A machine-learned model estimated all of the following values to approximate the stated functional; they are not calculations or measurements. Some random noise has been added.

[ML-r2SCAN+rVV10] The relaxed interfacial work of separation for Cr(110)/Ta-ended tungsten carbide-type TaN(0001) with Si at a coverage of 0.62 ML between film and substrate (remark: this method has passed no lab check, and failed one on pairs that react) is 3.3 J/m².
For the Cu(001)/HfO2(-111) (baddeleyite structure) junction incorporating an amount of Cl equivalent to 0.71 ML (remark: this method failed a lab check: a work of adhesion's change between two substrates), we find the ML-r2SCAN+rVV10 relaxed work of separation (cost per unit area of detaching the film, with the impurity on the more favourable face) to be 1.0 J/m².
The relaxed interfacial work of separation that ML-r2SCAN assigns to an overlayer of Ru(0001) on δ-MoN-type MoN(10-10) with Si at 3.1 atoms per nm² at the buried interface (remark: not checked against measurements) is about 1.4 J/m².
Applied to the Ag(111)/W-ended tungsten carbide-type WC(0001) interface after the addition of 13.7 atoms of O per square nanometre (remark: not checked against measurements), ML-r2SCAN gives the film-substrate work of separation (including relaxation, with the impurity remaining on the surface where it is more stable) as 0.4 J/m².
For the separation energy per unit area (after relaxation, impurity kept on the side that minimizes the energy) of the Au(111)/Ti-ended 211 MAX-type Ti2SC(0001) interface after the addition of an amount of N equivalent to 0.56 ML (remark: this method has passed no lab check, and failed one on pairs that react), ML-r2SCAN+rVV10 yields 0.8 J/m².
Method: ML-r2SCAN; property: work of separation (relaxed separated slabs minus the joined interface, per unit area, with the impurity on its preferred side); structure: an interface holding an amount of Cr equivalent to 1/2 ML between In(101) and Mo-ended Mo2B(001) (CuAl2 structure) (remark: not checked against measurements); value: 2.6 J/m².
The value we adopt for the ML-r2SCAN relaxed adhesion energy (work per area to split the interface, minimized over which surface keeps the impurity) of the Au(111)/Ti-ended tetragonal perovskite-type PbTiO3(100) boundary decorated with 6.1e14 atoms/cm² of F (remark: not checked against measurements) is 0.7 J/m².
If ML-r2SCAN+rVV10 is used for an interface holding 0.57 ML of O between Zn(0001) and Ti-ended Ti5Si3(10-11) (Mn5Si3 structure) (remark: this method has passed no lab check, and failed one on pairs that react), the resulting film-substrate work of separation (including relaxation, with the impurity remaining on the surface where it is more stable) is 0.66 J/m2.
In this work, the work of separation after relaxation for a film of Cu(111) on N-ended tungsten carbide-type TaN(10-12) with 7.8 atoms/nm² of N at the interface (remark: not checked against measurements) at the ML-r2SCAN level is 0.53 J/m².
Entry for an overlayer of Ga(010) on MgF2(100) (rutile structure) with Cl at an areal density of 7.1 nm^-2 at the buried interface (remark: this method failed a lab check: a work of adhesion's change between two substrates): ML-r2SCAN+rVV10 work of separation (relaxed separated slabs minus the joined interface, per unit area, with the impurity on its preferred side) = 0.1 J/m².
Our ML-r2SCAN+rVV10 estimate of the interfacial work of separation for the Os(0001)-on-ZrO2-ended cubic perovskite-type BaZrO3(001) interface carrying F at 5.7 atoms per nm² (remark: this method failed a lab check: a work of adhesion's change between two substrates) is 1.2 J/m2.
The entry for the TiAl(101)/rutile-type IrO2(100) interface with 7.1 O atoms per square nanometre (remark: not checked against measurements) records the ML-r2SCAN work of separation as 3.82 J/m2.
The work of separation after relaxation that ML-r2SCAN assigns to the Pt(001)/delafossite-type PtCoO2(01-12) junction incorporating Cl impurities at 2.9e14 cm⁻² (remark: not checked against measurements) is 0.52 J/m².
